# Properties predicted by machine learning for real and hypothetical materials

ML-DFT (r2SCAN) predicts that Fe₅NiGa₆ in Cmmm, No. 65 has an ε2^inter(5 eV) of 11.7.